Estimated by a model fitted to DFT

{"formula": "InGaZnO4", "sg": "P2/m", "case": "O on Zn's site next to Ta on Zn's site, an ordered alloy", "xc": "ML-predicted HSE06", "complex binding energy ((O_Zn-Ta_Zn)^1+ formed from O_Zn^0 + Ta_Zn^1+, isolated defects minus complex) [eV]": 2.22}
{"formula": "ferroelectric orthorhombic HfO2", "case": "C incorporated on the Hf sublattice next to Ba incorporated on the Hf sublattice", "xc": "surrogate HSE06", "complex binding energy (Fermi level at the host's own trapped hole's level, isolated defects minus complex) [eV]": 0.91}
{"formula": "diamond cubic Si", "sg": "Fd-3m, No. 227", "case": "O in an interstitial position next to Co in an interstitial position", "xc": "surrogate HSE06", "complex binding energy (Fermi energy at the valence band edge, isolated defects minus complex) [eV]": 0.41}
{"formula": "Ge-I", "case": "Zn substitutional next to an Al substitutional", "xc": "ML-predicted HSE06", "complex binding energy ((Al_Ge-Zn_Ge)^2- formed from Al_Ge^1- + Zn_Ge^2- + h⁺, isolated defects minus complex) [eV]": -0.41}
{"formula": "BN", "sg": "F-43m, No. 216", "case": "C in an interstitial position next to Sn incorporated on the B sublattice", "xc": "estimated HSE06", "complex binding energy (neutral defects, isolated defects minus complex) [eV]": 3.14}
{"formula": "wurtzite AlN", "sg": "P63mc", "case": "Re on Al's site next to interstitial C", "xc": "ML-HSE06", "complex binding energy ((Re_Al-C_i)^1- formed from Re_Al^0 + C_i^1-, isolated defects minus complex) [eV]": 2.37}
{"formula": "beta-Ga2O3", "sg": "C2/m, No. 12", "case": "W incorporated on the Ga sublattice next to Fe incorporated on the Ga sublattice", "xc": "ML-estimated HSE06", "complex binding energy ((Fe_Ga-W_Ga)^3+ formed from Fe_Ga^0 + W_Ga^3+, isolated defects minus complex) [eV]": -0.02}
{"formula": "cubic diamond (C)", "case": "N in an interstitial position next to a Ga substitutional", "xc": "estimated HSE06", "complex binding energy (Fermi energy at the conduction band edge, isolated defects minus complex) [eV]": -0.57}
{"formula": "wurtzite ZnO", "sg": "P63mc", "case": "Ni on Zn's site next to Re on Zn's site", "xc": "ML-estimated HSE06", "complex binding energy ((Ni_Zn-Re_Zn)^2+ formed from Ni_Zn^0 + Re_Zn^2+, isolated defects minus complex) [eV]": 0.04}
{"formula": "cubic Y2O3", "sg": "Ia-3, No. 206", "case": "Zr incorporated on the Y sublattice next to Ag incorporated on the Y sublattice", "xc": "surrogate HSE06", "complex binding energy (neutral defects, isolated defects minus complex) [eV]": 4.4}
{"formula": "CaF2", "sg": "Fm-3m", "case": "S on F's site next to Se on F's site", "xc": "surrogate HSE06", "complex binding energy ((S_F-Se_F)^2- formed from S_F^1- + Se_F^1-, isolated defects minus complex) [eV]": 0.41}
{"formula": "α-quartz SiO2", "sg": "P3221, No. 154", "case": "Zn incorporated on the Si sublattice next to S incorporated on the O sublattice", "xc": "ML-predicted HSE06", "complex binding energy (Fermi energy at the conduction band edge, isolated defects minus complex) [eV]": 0.81}
{"formula": "zinc-blende AlAs", "case": "La incorporated on the Al sublattice next to C incorporated on the As sublattice", "xc": "ML-HSE06", "complex binding energy ((C_As-La_Al)^1- formed from C_As^1- + La_Al^0, isolated defects minus complex) [eV]": 0.4}
{"formula": "alpha-Al2O3", "case": "Ti incorporated on the Al sublattice next to Br incorporated on the O sublattice", "xc": "ML-estimated HSE06", "complex binding energy ((Br_O-Ti_Al)^1+ formed from Br_O^1+ + Ti_Al^0, isolated defects minus complex) [eV]": 0.24}
{"formula": "zircon-type ZrSiO4", "case": "Re incorporated on the Zr sublattice next to P incorporated on the Si sublattice", "xc": "estimated HSE06", "complex binding energy ((P_Si-Re_Zr)^3+ formed from P_Si^1+ + Re_Zr^2+, isolated defects minus complex) [eV]": -0.53}
{"formula": "4H-SiC", "sg": "P63mc, No. 186", "case": "Zr incorporated on the Si sublattice next to P incorporated on the C sublattice", "xc": "ML-estimated HSE06", "complex binding energy ((P_C-Zr_Si)^1- formed from P_C^1+ + Zr_Si^1- + e⁻, isolated defects minus complex) [eV]": 0.87}
{"formula": "hexagonal GaN", "case": "vanadium in an interstitial position next to Mn incorporated on the Ga sublattice", "xc": "estimated HSE06", "complex binding energy ((Mn_Ga-vanadium_i)^1+ formed from Mn_Ga^1- + vanadium_i^2+, isolated defects minus complex) [eV]": 1.88}
{"formula": "rutile TiO2", "sg": "P42/mnm, No. 136", "case": "N in an interstitial position next to P incorporated on the Ti sublattice", "xc": "ML-HSE06", "complex binding energy ((P_Ti-N_i)^1+ formed from P_Ti^1+ + N_i^0, isolated defects minus complex) [eV]": 0.51}
{"formula": "zinc-blende CdTe", "sg": "F-43m, No. 216", "case": "antisite Te on the Cd sublattice next to Ag incorporated on the Cd sublattice", "xc": "ML-predicted HSE06", "complex binding energy (neutral defects, isolated defects minus complex) [eV]": 0.09}
{"formula": "zinc-blende GaAs", "sg": "F-43m", "case": "C on As's site next to Re on Ga's site", "xc": "estimated HSE06", "complex binding energy (Fermi energy at the conduction band edge, isolated defects minus complex) [eV]": -0.13}
{"formula": "ZnTe", "sg": "F-43m", "case": "F on Te's site next to interstitial N", "xc": "ML-estimated HSE06", "complex binding energy ((F_Te-N_i)^2- formed from F_Te^1- + N_i^1-, isolated defects minus complex) [eV]": 0.56}
{"formula": "2H-MoS2", "case": "Li in an interstitial position next to F in an interstitial position", "xc": "ML-predicted HSE06", "complex binding energy (neutral defects, isolated defects minus complex) [eV]": 2.04}
{"formula": "CuAu-type In0.5Ga0.5As", "case": "Ta incorporated on the Ga sublattice next to Cu incorporated on the In sublattice, chemically ordered alloy", "xc": "ML-estimated HSE06", "complex binding energy (neutral defects, isolated defects minus complex) [eV]": 1.73}
{"formula": "periclase (MgO)", "case": "P incorporated on the Mg sublattice next to As incorporated on the O sublattice", "xc": "ML-predicted HSE06", "complex binding energy ((As_O-P_Mg)^2- formed from As_O^1- + P_Mg^1-, isolated defects minus complex) [eV]": 1.67}
{"formula": "α-BeO", "case": "N in an interstitial position next to Mg incorporated on the Be sublattice", "xc": "surrogate HSE06", "complex binding energy (neutral defects, isolated defects minus complex) [eV]": 0.45}
{"formula": "hexagonal La2O3", "sg": "P-3m1, No. 164", "case": "Mn in an interstitial position next to W incorporated on the La sublattice", "xc": "ML-predicted HSE06", "complex binding energy ((W_La-Mn_i)^6+ formed from W_La^3+ + Mn_i^3+, isolated defects minus complex) [eV]": -0.49}
{"formula": "ordered Hf0.5Zr0.5O2", "sg": "Pc, No. 7", "case": "Na in an interstitial position next to Re incorporated on the Zr sublattice, chemically ordered alloy", "xc": "estimated HSE06", "complex binding energy ((Re_Zr-Na_i)^1+ formed from Re_Zr^0 + Na_i^1+, isolated defects minus complex) [eV]": 0.17}
{"formula": "zinc-blende ZnSe", "sg": "F-43m", "case": "O on Se's site next to Ta on Zn's site", "xc": "ML-HSE06", "complex binding energy ((O_Se-Ta_Zn)^1+ formed from O_Se^0 + Ta_Zn^1+, isolated defects minus complex) [eV]": 0.27}
{"formula": "zinc-blende GaSb", "sg": "F-43m, No. 216", "case": "Cl in an interstitial position next to Y incorporated on the Ga sublattice", "xc": "ML-HSE06", "complex binding energy ((Y_Ga-Cl_i)^1- formed from Y_Ga^0 + Cl_i^1-, isolated defects minus complex) [eV]": 0.32}
{"formula": "2H-WS2", "case": "Re incorporated on the W sublattice next to F incorporated on the S sublattice", "xc": "estimated HSE06", "complex binding energy (neutral defects, isolated defects minus complex) [eV]": 0.57}
{"formula": "zinc-blende SiGe", "sg": "F-43m", "case": "Sb on Ge's site next to interstitial N, an ordered alloy", "xc": "ML-predicted HSE06", "complex binding energy (neutral defects, isolated defects minus complex) [eV]": 1.1}